ML-r2SCAN+rVV10 predicts that monoclinic LaPbO₂N in C2/c, No. 15 has an E_form of -1.8 eV per atom.